- Sr2HgS3 (Immm, No. 71): ML-r2SCAN estimated bandgap energy 0.79 eV
- melt-quenched amorphous Sn-Al-Ge-O (cation ratio Sn:Al:Ge = 52:44:4): ML-r2SCAN (remark: a learned potential made the glass) εs 12.1
- FeCu2PbO7 (Pna21, No. 33): ML-r2SCAN+U G-modulus 47.8 GPa
- TiN (001) on top of La2SiO5 (−101): ML-r2SCAN+rVV10 with HSE06 band edges electron barrier height 1.77 eV